Estimated by a model fitted to DFT

Ga atom at an interstitial site, q = +3 in ZnSe (zinc-blende) was studied in ML-predicted HSE06, where its migration barrier equals 1.27 eV.
Interstitial Ti atoms in the +4 charge state in 4H-SiC was studied in estimated r2SCAN, where its migration barrier equals 2.36 eV.
Ru_i, q = +2 in BN (hexagonal) was studied in ML-predicted r2SCAN, where its energy barrier for diffusion (excluding formation) equals 0.71 eV.
Within ML-estimated HSE06, diffusing Pd interstitials in charge state +4 in HfO2 (Pca21) (polar orthorhombic) is found to have an activation energy for migration of 3.02 eV.
Within estimated r2SCAN, interstitial Cr with charge +4 in GaN (P63mc) (wurtzite) is found to have a migration barrier of 1.83 eV.
Within estimated r2SCAN, Se migration by the vacancy mechanism in ZrO2 (P21/c) (monoclinic, on O's site, paired with a vacancy of O, charge +2) is found to have a migration energy of 2.53 eV.
Within surrogate r2SCAN, I migration by the interstitial mechanism in GeO2 (P3121) (α-quartz, charge +1) is found to have a migration barrier of 0.73 eV.
Ni substituting Ge and migrating via a Ge vacancy with charge +2 in Ge (diamond-cubic) was studied in estimated HSE06, where its migration barrier equals 1.18 eV.